| Formula | Space group | System | Theory | Result |
|---|---|---|---|---|
| Ba3YCe2O9 | C2/c | (010) surface, from the bulk band edges | ML-r²SCAN | E_vac − E_CBM 3.17 eV |
| cubic CoSrNaF6 | F-43m | - | ML-HSE | predicted direct gap E_g^dir 4.57 eV |